Machine-learning estimates for materials that may not exist (not calculations):

tetragonal CaPdAu₂ in P4/mmm, (100) surface plane by ML-DFT-r2SCAN -> work function φ 4.21 eV
hexagonal CuTi₄N₃ in P6₃/mmc, (101̄0) surface plane by ML-DFT-PBEsol -> work function φ 3.39 eV
rhombohedral Pt₃Sn₂ in R3̄m, (101̄4) surface plane by ML-DFT-r2SCAN -> work function φ 4.68 eV
LaCuSiP in P4/nmm, (001) surface by ML-DFT-r2SCAN -> work function φ 4.55 eV